{"formula": "Ba2NbN3", "sg": "Cmce", "xc": "ML-r2SCAN", "predicted band gap [eV]": 2.24}
{"formula": "amorphous Si0.96Te0.04O0.51N0.99", "xc": "ML-r2SCAN+rVV10", "remark": "a learned potential made the glass", "formation energy [eV per atom]": -1.57}
{"formula": "Ta3Cu9SnSe8S6", "sg": "P-1", "case": "W at the Ta position", "xc": "ML-HSE06", "remark": "further charges may be stable", "acceptor ionization energy (0/−1) [eV]": 1.78}
{"formula": "amorphous Si61Ge17Y14B8 oxide", "xc": "ML-r2SCAN+rVV10", "remark": "a learned potential made the glass", "mass density (ρ) [g/cm3]": 2.93}